crystal & functional & spacing [Å] \\
\hline
YVO$_4$(100) with a NiAl(110) overlayer & ML-r²SCAN+rVV10 & 1.8 \\
Ir(001) on Sc2Si2O7(110) (thortveitite structure) & ML-r²SCAN+rVV10 & 2.0 \\
MoN(10$\bar{1}$0) with a K(110) overlayer & ML-r²SCAN+rVV10 & 2.2 \\
Ce(111) on MoO2(−101) (tugarinovite structure) & ML-r²SCAN+rVV10 & 1.2 \\
LiNbO$_3$(11$\bar{2}$0) with a Hf(0001) overlayer & ML-r²SCAN+rVV10 & 1.0 \\
LiGaO$_2$(100) with an Au(111) overlayer & ML-r²SCAN+rVV10 & 2.2 \\
Pt$_2$Si(101) with a Nb(110) overlayer & ML-r²SCAN+rVV10 & 2.1 \\
InTaO$_4$($\bar{1}$11) with a Cu$_3$Au(111) overlayer & ML-r²SCAN+rVV10 & 1.8 \\
Ta-ended Ta$_2$N(10$\bar{1}$1) with a Pt(111) overlayer & ML-r²SCAN+rVV10 & 1.6 \\
Zr-ended ZrB$_2$(0001) with a Cd(0001) overlayer & ML-r²SCAN+rVV10 & 2.6 \\
RuAl(110) on N-ended TaN(11−21) (ε-TaN structure) & ML-r²SCAN+rVV10 & 1.3 \\
Cu(001) on Mo-ended Mo3Si(110) (A15 structure) & ML-r²SCAN+rVV10 & 1.6 \\
Ti$_2$N(110) with a Cu(001) overlayer & ML-r²SCAN+rVV10 & 1.5 \\
corundum-type Ga$_2$O$_3$(0001) with an In(101) overlayer & ML-r²SCAN+rVV10 & 2.1 \\
Mo-ended MoC(0001) with a Sb(0001) overlayer & ML-r²SCAN+rVV10 & 2.4 \\
Ti-ended Ti$_2$SC(0001) with an Ir(001) overlayer & ML-r²SCAN+rVV10 & 2.2 \\
Sb(0001) on RuO2(101) (rutile structure) & ML-r²SCAN+rVV10 & 1.9 \\
B-ended TiB$_2$(0001) with a Cu(001) overlayer & ML-r²SCAN+rVV10 & 1.8 \\
Ti-ended Ti$_2$AlN(0001) with a Mg(0001) overlayer & ML-r²SCAN+rVV10 & 2.5 \\
diamond-type C(110) with a Sn(100) overlayer & ML-r²SCAN+rVV10 & 2.0 \\
Al-ended Ta$_2$AlC(0001) with a Cr(110) overlayer & ML-r²SCAN+rVV10 & 2.2 \\
CaWO$_4$(001) with an Au(111) overlayer & ML-r²SCAN+rVV10 & 2.7 \\
VC(110) with a Rh(001) overlayer & ML-r²SCAN+rVV10 & 1.6 \\
In(101) on PtCoO2(01−12) (delafossite structure) & ML-r²SCAN+rVV10 & 1.8 \\